The numbers that follow are not calculations or measurements: all are machine-learned estimates of what the specified method would give. Some random noise has been added.

Within surrogate HSE06, the association energy (energy released on pairing, with all species neutral) for bulk 2H-MoS2 with an extra Mn atom between lattice sites sitting right next to substitutional Bi on the S site comes to 1.35 eV.
In the case of zircon, ZrSiO4 containing Pd at an interstitial site and Hf substituting for Zr as nearest neighbours (remark: all defects neutral), the pair binding energy from surrogate HSE06 is 0.9 eV.
As for a pair of adjacent defects in monolayer WSe2 comprising an empty W lattice site and B occupying one W site, the binding energy (energy released when two neutral defects form a neutral pair) with surrogate HSE06 comes out at 1.3 eV.
Checked the surrogate HSE06 pair binding strength (energy by which the neutral pair lies below its separate neutral constituents) for Cl at an interstitial site and the Li-on-Zn substitution on neighbouring sites in zinc-blende ZnTe and got about 1.4 eV.
Method: surrogate HSE06; property: pair stabilization energy (energy saved by combining two neutral defects into a neutral complex); structure: a single Mg atom replacing Si directly beside an empty Si lattice site in hafnon, HfSiO4; value: 2.00 eV.
Note that the surrogate HSE06 binding energy (separated minus paired, all defects neutral) for the nearest-neighbour configuration of a single O vacancy and a single Au interstitial in α-Al2O3 is about 8.0 eV.
System: the 1NN complex of Cl occupying one S site with one Cd atom in place of a host W atom in monolayer WS2; functional: surrogate HSE06; neutral-state binding energy: 2.70 eV.
The predicted pair binding energy for a complex of Hf on the B sublattice and an extra Nb atom between lattice sites at nearest-neighbour separation in BAs (remark: all defects neutral), using surrogate HSE06, is 2.2 eV.
